Estimated by a model fitted to DFT

crystal & space group & case & method & result \\
\hline
molybdenite (MoS2) & P63/mmc & lanthanum substituting for molybdenum paired with a rhenium atom occupying a molybdenum site & ML-predicted HSE06 & energy gain upon La_Mo(-1) + Re_Mo(+1) → La_Mo–Re_Mo(0) 0.53 eV \\
monoclinic HfO2 & - & Mn at an interstitial site paired with Ta at a site normally held by Hf at nearest-neighbour distance & ML-estimated HSE06 & binding energy with the Fermi level at mid-gap -0.01 eV \\
hafnon (HfSiO4) & - & nearest-neighbor pair of Sn in place of one Hf atom and Mn replacing a Si atom & ML-estimated HSE06 & binding energy evaluated at mid-gap 0.39 eV \\
β-Ga2O3 & - & nearest-neighbor pair of an extra, interstitial Li atom and Cd substituting for Ga & surrogate HSE06 & neutral complex dissociation energy 3.89 eV \\
ceria (CeO2) & Fm-3m & complex of phosphorus substituting for oxygen and a V_Ce vacancy & surrogate HSE06 & binding energy (attraction positive) for P_O(+5) + v_Ce(-2) → P_O–v_Ce(+3) 6.33 eV \\
wurtzite AlN & P63mc & nearest-neighbor pair of Fe replacing an Al atom and a C atom occupying an Al site & surrogate HSE06 & reaction energy gain for C_Al(-1) + Fe_Al(-1) → C_Al–Fe_Al(-2) 0.48 eV \\
InGaZnO4 & P2/m & Cd at a Ga site beside an Al atom occupying an In site, an ordered alloy & surrogate HSE06 & pair binding energy at total charge +1 0.33 eV \\
bixbyite Y2O3 & - & Be_Y-V_Y pair & ML-estimated HSE06 & binding energy for Be_Y(-1) + v_Y(-3) → Be_Y–v_Y(-4) -0.38 eV \\
α-quartz SiO2 & - & nearest-neighbor pair of a K_i interstitial and a Re atom occupying a Si site & estimated HSE06 & complex binding energy for total charge +2 -0.74 eV \\
tetragonal SrTiO3 & - & K on Ti's site next to Zr on Ti's site & ML-estimated HSE06 & pair binding energy at total charge -3 -0.14 eV \\
Hf0.5Zr0.5O2 in hafnia's polar orthorhombic form, with Hf and Zr in alternate (001) planes & - & Al on Zr's site next to Fe on Zr's site & ML-HSE06 & defect-pair binding energy for Al_Zr(-1) + Fe_Zr(0) → Al_Zr–Fe_Zr(-1) 0.34 eV \\
zinc-blende InP & F-43m & gallium substituting for indium next to nitrogen in place of one phosphorus atom & ML-estimated HSE06 & charge-neutral pair binding energy -0.11 eV \\